Surrogate-model predictions for real and hypothetical materials (not calculations):

Formula & Space group & System & Functional & Remark & Transition level ε(1+/0) measured from the VBM [eV] \\
\hline
SnSe & Pnma & Ni on Sn's site & ML-DFT-HSE06 & further charges may be stable & 0.01 \\
CuCaP & P6_3/mmc, hexagonal & S atom occupying a P lattice site (S_P) & ML-DFT-HSE06 & further charges may be stable & 0.40 \\
GaCo2Ta2As & I-42d, tetragonal & native As interstitial (As_i) & ML-DFT-HSE06 & further charges may be stable & 1.18 \\
NbAgRb2S4 & Fddd, orthorhombic & W atom occupying a Nb lattice site (W_Nb) & ML-r²SCAN+rVV10 with HSE06 band edges & further charges may be stable & 1.84 \\
TaGaSrO5 & C2/c, monoclinic & Mo atom occupying a Ta lattice site (Mo_Ta) & ML-r²SCAN with HSE06 band edges & further charges may be stable & 3.38 \\
Hf8GeS3N10 & P1, triclinic & N-on-S antisite (N_S) & ML-DFT-HSE06 & further charges may be stable & 0.11 \\
RuMo2Se4 & P-1 & O on Se's site & ML-r²SCAN with HSE06 band edges & further charges may be stable & 0.08 \\
ordered Cd0.875Zn0.125Te & F-43m, cubic & Nd atom occupying a Zn lattice site (Nd_Zn) & ML-r²SCAN+rVV10 with HSE06 band edges & further charges may be stable; 4f levels left out & 1.60 \\
SnCuLa3Se7 & P6_3, hexagonal & Sc atom occupying a La lattice site (Sc_La) & ML-r²SCAN+rVV10 with HSE06 band edges & further charges may be stable & 0.08 \\
Zn2GeSiAs4 & I-4, tetragonal & As vacancy (V_As) & ML-DD-RSH-CAM & further charges may be stable & 0.46 \\
TiBa2S4 & P2_1/m, monoclinic & Br atom occupying a S lattice site (Br_S) & ML-DFT-HSE06 & further charges may be stable & 2.40 \\
ZnPbS2 & I-42d, tetragonal & Al atom occupying a Zn lattice site (Al_Zn) & ML-DFT-HSE06 & further charges may be stable & 2.16 \\
NiHg4Se5 & I-4, tetragonal & native Hg interstitial (Hg_i) & ML-DFT-HSE06 & further charges may be stable & 0.36 \\
Hg2Ge2AsP3 & C2, monoclinic & Si atom occupying a P lattice site (Si_P) & ML-r²SCAN with HSE06 band edges & further charges may be stable & 0.01 \\
Ba2SrO2Cl2 & P2_1/c, monoclinic & interstitial H (H_i) & ML-DFT-HSE06 & further charges may be stable & 3.24 \\
PtO2 & P4_2/mnm, tetragonal & Eu atom occupying a Pt lattice site (Eu_Pt) & ML-r²SCAN with HSE06 band edges & further charges may be stable & 0.60 \\